Rough figures, taken from calculations and perturbed at random.

Q: What is the approximate DFT-HSE06 highest TS energy among impurity hops for migration of the As_Si–V_Si pair in 3C-silicon carbide (charge state 0, unpaired electrons: 1)? A: about 4.60 eV.
[approximate DFT-r2SCAN] The energy on the Ge site in the third Si₀.₇₅Ge₀.₂₅ atomic layer relative to the main interface site for substitutional N on Ge or Si sites at the Si/Si₀.₇₅Ge₀.₂₅(001) heterointerface (1.66×10¹⁴ per cm²) (remark: another sort of site lies lower; the alloy is an ordered stand-in; a nearly equal site gives another shift) is 0.05 eV.
Entry for the (Ga_Ge + Ga_Ge) complex in germanium-I: approximate DFT-r2SCAN ΔE relative to the closest pair (lowest found, q = -2, d = 4.71 Å) = -0.21 eV.
The valence band discontinuity ΔE_v (positive if higher in phosphorene) for a vertical WSeS/phosphorene heterostructure of monolayers (remark: this method failed a lab check: barrier for holes), according to approximate r2SCAN+rVV10 with HSE06 band edges, is about 0.66 eV.
When Mo alloyed with O (T = 900 K) is treated with approximate DFT-r2SCAN, the free energy of grain boundary segregation is -2.81 eV.
We report the approximate DFT-HSE06 binding energy (Al_C⁻¹ + Hᵢ⁺¹ → (Al_C–Hᵢ)⁰, isolated defects minus complex) for the (Al_C + Hᵢ) complex in cubic diamond (carbon) as 2.35 eV.
Going by approximate DFT-r2SCAN, the ΔE (substituting for Si in bulk Si₀.₅Ge₀.₅, relative to the main interface site) for substitutional Sn on Ge or Si sites at the Si₀.₅Ge₀.₅/Ge(001) interface (1.55×10¹⁴ per cm²) (remark: the alloy is an ordered stand-in) should be 0.02 eV.
The approximate r2SCAN+rVV10 with HSE06 band edges number for the valence band discontinuity ΔE_v (positive if higher in PbS) of KN₃(001) [I4/mcm] with a PbS(100) [Fm3̄m] overlayer is 2.6 eV.
Estimated valence band discontinuity ΔE_v (positive if higher in AgScO₂) for LaRhO₃(110) [Pnma] with an AgScO₂(0001) [R3̄m] overlayer (approximate r2SCAN+rVV10 with HSE06 band edges): about -1.54 eV.
Entry for interstitial chlorine at the interface of silicon grown on (001)-oriented Si₀.₇₅Ge₀.₂₅ (1.66×10¹⁴ per cm²) (remark: the alloy is an ordered stand-in): approximate DFT-HSE06 partitioning energy (bulk Si minus bulk Si₀.₇₅Ge₀.₂₅) = -0.05 eV.
In approximate r2SCAN (Ansatz, unrelaxed, k points: 4), the dopant segregation energy referenced to the bulk associated with B for Si in plane 3 (site 2, with 4 Si as neighbours) at a contact of amorphous Ti0.50Si0.50 on Si, sample 26 is about -0.74 eV.
Question: For a vertical WSTe/PdS₂ heterostructure of monolayers, what is the conduction band discontinuity ΔE_c (positive if higher in WSTe) in approximate r2SCAN+rVV10 with HSE06 band edges? Answer: 0.93 eV.
Based on approximate DFT-r2SCAN, the impurity energy at the interface relative to the Ge interior for Ga in place of Ge or Si at the interface of Si0.5Ge0.5 on Ge(001) (0.78×10¹⁴ per cm²) (remark: the alloy is an ordered stand-in) is estimated at 0.1 eV.
The approximate DFT-HSE06 value of the metastable (+5/+4) transition level below the conduction band for N on O's site next to P on Si's site in ZrSiO4 (I41/amd) (remark: N_O–P_Si(+5) may not be converged; the host may rearrange around N_O–P_Si(+5)) is about 5.75 eV.
With exchange and correlation described by approximate HSE06 (VASP, unrelaxed), the electron Schottky barrier shift Δφ_Bn for silicon contacted by amorphous Ti₀.₅₀Si₀.₅₀ (wide sample 10) with the Si atom at site 1 of plane 1 (first neighbours: 1 Ti, 4 Si) replaced by In is 0.15 eV.
